Predictions of a model fitted to DFT for known or invented materials (not calculations):

Ru2Si on AlSb(110)
functional: ML-r2SCAN
interface energy: 0.72 J/m^2

PtCoO2(0001) (R-3m) deposited on Ba5Ta4O15(0001) (P-3m1)
functional: ML-r2SCAN+rVV10 with HSE06 band edges
remark: this method failed a lab check
electron Schottky barrier: 0.43 eV

VN(100) (Fm-3m)/Ir(100) (Fm-3m) junction
functional: ML-r2SCAN+rVV10
remark: this method failed a lab check
separation work: 3.23 J/m^2

LaFeO3 (space group I-42m, tetragonal)
functional: ML-r2SCAN+U, with HSE06's ε∞
low-frequency dielectric constant: 36.9